compound; space group; case; theory; result
triclinic Sr7VPPt3O18; P-1; T = 300 K; ML-r2SCAN meta-GGA; isotopically pure κph 1.19 W/(m·K)
hexagonal Mg14GeSe9S6; P6_3; -; ML-r²SCAN+rVV10; isotope-pure κph at room temperature, averaged over directions (BTE, r2SCAN) 2.42 W/(m·K)
orthorhombic InSb(P2O7)2; Pna2_1; T = 300 K; ML-r2SCAN meta-GGA; isotopically pure κph 1.38 W/(m·K)
monoclinic K3InSb2; P2_1/c; T = 300 K; ML-r2SCAN meta-GGA; isotopically pure κph 0.42 W/(m·K)
Cu2CdSnS3Se; Cm; -; ML-r2SCAN meta-GGA; isotope-pure κph at room temperature, averaged over directions (BTE, r2SCAN) 5.4 W/(m·K)
monoclinic FrSbCl6; C2/c; -; ML-r²SCAN+rVV10; isotope-pure κph at room temperature, averaged over directions (BTE, r2SCAN) 0.45 W/(m·K)
tetragonal ErPO4; -; T = 300 K; ML-r2SCAN meta-GGA; isotopically pure κph 16.6 W/(m·K)
Ni3SiO5; Pnma; at 300 K; ML-r²SCAN+U; isotopically pure κph 10.7 W/(m·K)
tetragonal TmOI; P4/nmm; -; ML-r2SCAN meta-GGA; isotope-pure κph at room temperature, averaged over directions (BTE, r2SCAN) 5.3 W/(m·K)
trigonal GeW2TeSe4; P3; -; ML-r²SCAN+rVV10; isotope-pure κph at room temperature, averaged over directions (BTE, r2SCAN) 18.5 W/(m·K)
cubic Ba2CaZnSbAsO; P2_13; T = 300 K; ML-r²SCAN+rVV10; isotopically pure κph 1.92 W/(m·K)
orthorhombic Mg9Te2W3O24; Cmc2_1; T = 300 K; ML-r2SCAN meta-GGA; isotopically pure κph 4.5 W/(m·K)
orthorhombic Cs2Ca3Te4; Fmmm; temperature: 300; ML-r2SCAN meta-GGA; isotope-pure κph at room temperature, averaged over directions (BTE, r2SCAN) 0.63 W/(m·K)
tetragonal Ti2Mn3Ga2CuS8; I-4; -; ML-r²SCAN+rVV10; isotope-pure κph at room temperature, averaged over directions (BTE, r2SCAN) 3.13 W/(m·K)
orthorhombic AcRhO3; Pnma; -; ML-r2SCAN meta-GGA; isotope-pure κph at room temperature, averaged over directions (BTE, r2SCAN) 5.1 W/(m·K)
monoclinic Hf3SnO8; P2/c; T = 300 K; ML-r2SCAN meta-GGA; isotopically pure κph 9.9 W/(m·K)
CsK2VSe4; Pnma; temperature: 300; ML-r²SCAN+rVV10; isotope-pure κph at room temperature, averaged over directions (BTE, r2SCAN) 0.311 W/(m·K)
Ba4Sb2O9; P21/c; temperature: 300; ML-r2SCAN meta-GGA; isotope-pure κph at room temperature, averaged over directions (BTE, r2SCAN) 0.86 W/(m·K)
Ba2YInS5; Cmc21; at 300 K; ML-r²SCAN+rVV10; isotopically pure κph 2.29 W/(m·K)
Ba3InAlGeO8; P21; -; ML-r2SCAN meta-GGA; isotope-pure κph at room temperature, averaged over directions (BTE, r2SCAN) 1.60 W/(m·K)
triclinic Rb2Dy4Be2O11; P-1; T = 300 K; ML-r2SCAN meta-GGA; isotopically pure κph 3.3 W/(m·K)
tetragonal HgGaAlGeAs4; I-4; T = 300 K; ML-r2SCAN meta-GGA; isotopically pure κph 5.3 W/(m·K)
orthorhombic Cu2ZnSiTeS3; Pmn2_1; temperature: 300; ML-r2SCAN meta-GGA; isotope-pure κph at room temperature, averaged over directions (BTE, r2SCAN) 5.3 W/(m·K)
ScFeO3; Pnma; temperature: 300; ML-r2SCAN meta-GGA; isotope-pure κph at room temperature, averaged over directions (BTE, r2SCAN) 4.0 W/(m·K)
hexagonal LiVSeS; P6_3mc; T = 300 K; ML-r2SCAN meta-GGA; isotopically pure κph 6.6 W/(m·K)
monoclinic TlAl2As3; Cc; T = 300 K; ML-r2SCAN meta-GGA; isotopically pure κph 9.0 W/(m·K)
tetragonal CaHgZn2Te4; I-42m; -; ML-r2SCAN meta-GGA; isotope-pure κph at room temperature, averaged over directions (BTE, r2SCAN) 0.86 W/(m·K)
Rb2Se; Fm-3m; at 300 K; ML-r²SCAN+rVV10; isotopically pure κph 2.46 W/(m·K)
cubic Ba7Ni2O9; Fm-3m; -; ML-r2SCAN meta-GGA; isotope-pure κph at room temperature, averaged over directions (BTE, r2SCAN) 1.63 W/(m·K)
Li2Zr3TiN6; P-1; -; ML-r2SCAN meta-GGA; isotope-pure κph at room temperature, averaged over directions (BTE, r2SCAN) 4.7 W/(m·K)
hexagonal Cu2MnI4; P6_3/mmc; T = 300 K; ML-r²SCAN+U+rVV10; isotopically pure κph 1.07 W/(m·K)
orthorhombic TiSi3TeS3O4; I2_12_12_1; temperature: 300; ML-r2SCAN meta-GGA; isotope-pure κph at room temperature, averaged over directions (BTE, r2SCAN) 3.5 W/(m·K)